compound  space group  system  functional  surface energy [J/m2]
La3Ru  Pnma  (010) slab  ML-r2SCAN meta-GGA  0.8